Machine-learning estimates, not calculations

Compound  Method  Remark  Work of separation [J/m²]
NiAl(111) on top of TaSe3(001)  ML-r2SCAN+rVV10  -  1.63
AuSn(10-11) on top of LaH2(110)  ML-r2SCAN+rVV10  -  1.88
BiOI(001) on top of ZnSe2(100)  ML-r2SCAN+rVV10  -  0.23
Pnnm CrB4(001) on Fm-3m Ar(111)  ML-r2SCAN+rVV10  this method failed a lab check: work of separation  0.26
BaSb2O6(10-12) on top of NaMgF3(101)  ML-r2SCAN+rVV10  -  0.9
In(001) on top of AgGaTe2(101)  ML-r2SCAN+rVV10  this method failed a lab check: work of separation  0.72
MnO2(100) on top of Cu2HgSiTe4(001)  ML-r2SCAN+rVV10  -  0.74
Hf(0001) on PdSi(111) (MnP structure)  ML-r2SCAN+rVV10  this method has passed no lab check, and failed one on pairs that react  3.98
YZn(100) on top of HfSe3(101)  ML-r2SCAN+rVV10  this method failed a lab check: work of separation  3.52
Ru(0001) on top of WS2(0001)  ML-r2SCAN+rVV10  this method failed a lab check: work of separation  1.47
Al(001) on Zr-ended SrZrO3(010) (orthorhombic perovskite structure)  ML-r2SCAN+rVV10  this method failed a lab check: a work of adhesion's change between two substrates  1.21
Nb3Au(100) on top of HfGe2(010)  ML-r2SCAN+rVV10  -  3.94
ScGe(111) on top of TiO2(110) (P42/mnm)  ML-r2SCAN+rVV10  this method failed a lab check: work of separation  1.38
YMg(110) on top of MgPd(111)  ML-r2SCAN+rVV10  -  2.82
RuAl(100) on top of Ca(110)  ML-r2SCAN+rVV10  -  3.01
PaAs(100) on top of VN(100)  ML-r2SCAN+rVV10  -  1.81